Learned estimates of DFT results

crystal, symmetry, functional, workfunction [eV]
(30-31) FeLi2N surface, "P6/mmm, No. 191", ML-DFT-r2SCAN, 2.61
(1 1 1) Al5Mo2Ge surface, "Cmmm, No. 65", ML-DFT-r2SCAN, 4.31
(0 4 1) Mg2CoLi surface, "Cmcm, No. 63", ML-DFT-r2SCAN, 3.18
(10-10) MnSb surface, "P6_3/mmc, No. 194", ML-DFT-r2SCAN, 4.67